Ca2SiO4 (I4/mmm), La on Ca's site by ML-hybrid DFT (HSE06) (remark: further charges may be stable) → (1+/0) thermodynamic transition level above the valence band edge 5.97 eV
O13PPb4SbSn2 (C2) by ML-hybrid DFT (HSE06) → predicted band-gap energy 2.65 eV
Co6Cu10Y3Zn6Zr3 (P4/mmm) by ML-DFT (r2SCAN) → formation energy -0.17 eV per atom
Rh(001) on SrSnO3(001) (orthorhombic perovskite structure) by ML-r2SCAN+rVV10 with HSE06 band edges → electron injection barrier 0.61 eV
La3Pu2TaN6 (C2/m) by ML-DFT (r2SCAN) → free-carrier plasma frequency 1.99 eV
AgBa3Mg (Cmcm) by ML-DFT (r2SCAN) → bulk modulus B0 14.3 GPa
S26Sb25Te49 glass by ML-r2SCAN+rVV10 (remark: a learned potential made the glass) → density (d) 5.18 g/cm³
(1 5 1)-oriented BGa2GdHg12Os2Rh3 surface (Cmmm) by ML-RPBE → ΔE_C (RPBE) 3.03 eV